Source of all values: a machine-learned model estimating the named method's output, not calculations or measurements. Some random noise has been added.

We consider the S_i defect where V3Rh meets Ge(111) (remark: an idealized interface), for which the estimated r2SCAN dopant segregation energy is -2.2 eV.
Estimated r2SCAN | an interface between Y2Au and SiGe(110) containing N on the Si sublattice (remark: an idealized interface) | bulk-to-interface segregation energy | -5.0 eV
As for Zn on SiGe(001) with one B atom in an interstitial position at the interface (remark: an idealized interface), the bulk-to-interface transfer energy (dopant energy at the best interface site minus that in the semiconductor) with estimated r2SCAN comes out at about -2.7 eV.
For reference, the estimated r2SCAN best-site segregation energy for the Mo interstitial at the interface of Si(001) with an overlayer of BaSi (remark: an idealized interface) is -0.7 eV.
For reference, the estimated r2SCAN interfacial segregation energy (energy at the preferred interface site, taking the semiconductor interior as zero) for the C-on-Si substitution at the plane of contact between NbGe2 (CrSi2 type) and Si(110) (remark: an idealized interface) is -0.62 eV.
Property: segregation energy (final minus initial energy as the dopant leaves the semiconductor interior for the best interface site); system: an extra W atom between lattice sites at the junction of VSi2 and Si(110) (remark: an idealized interface); estimated r2SCAN value: -3.81 eV.
At the estimated r2SCAN level, the segregation energy (final minus initial energy as the dopant leaves the semiconductor interior for the best interface site) for Nb5Si3 on SiGe(001) with the Pd_i defect at the interface (remark: an idealized interface) is about -1.9 eV.
